| Crystal | Symmetry | Functional | Formation energy [eV/atom] |
|---|---|---|---|
| Y6Cu3Sn3Rh2 | I4/mmm | ML-r2SCAN meta-GGA | -0.69 |